{"formula": "PtGaPd", "sg": "I4mm", "xc": "ML-r2SCAN meta-GGA", "ρλ along the worst axis [×10⁻¹⁶ Ω m²]": 12}
{"formula": "MnGa4Al5", "sg": "P4/mmm", "xc": "ML-r2SCAN meta-GGA", "ρλ along the worst axis [×10⁻¹⁶ Ω m²]": 19}